Compound, Space group, System, Method, Remark, Result
TiNbInCu, "P4mm, tetragonal", -, ML-r2SCAN, -, Poisson ratio 0.330
K2PdCl2F4, I4/mmm, "Al on K's site, in the growth that favours it most", ML-r2SCAN with HSE06 band edges, further charges may be stable, formation energy with Fermi level at valence band top (charge 0) 2.84 eV